| formula | symmetry | functional | vibrational free energy (298 K) [meV/atom] |
|---|---|---|---|
| RbTl2FeV2O8 | P-3 | ML-r2SCAN+U | 11 |
| O7 Pa2 Pb2 | C222 | ML-r2SCAN | 3 |
| Al1 Cu1 S4 Sn1 | Imma | ML-r2SCAN | 3 |
| Rb4NaGa3Sn2Te12 | P-1 | ML-r2SCAN+rVV10 | -71 |
| Ta6Ni5Ir2Pt7 | P4/mmm | ML-r2SCAN | -28 |
| Cr1 F6 In2 | P-1 | ML-r2SCAN+U | 0 |
| CaSiO3 | Pna21 | ML-r2SCAN | 62 |
| Ca3GaP3 | Pnma | ML-r2SCAN | -6 |
| Al4 Co1 Ga2 O10 | P2<sub>1</sub>/c | ML-r2SCAN+U | 67 |
| As1 F5 Mg1 | P2<sub>1</sub>/c | ML-r2SCAN | 19 |
| Sm3MnAlS7 | P63 | ML-r2SCAN | -9 |
| Ge3 La1 Zr1 | P6<sub>3</sub>/mmc | ML-r2SCAN | -29 |
| Ca1 Mg3 N4 Si1 | Cm | ML-r2SCAN | 60 |
| Al1 Ba1 O13 S3 | Fm-3m | ML-r2SCAN+rVV10 | 58 |
| Ca5As2OS | P4/mmm | ML-r2SCAN+rVV10 | -13 |
| Ba1 C2 O6 Sr1 | I4<sub>1</sub>/amd | ML-r2SCAN | 61 |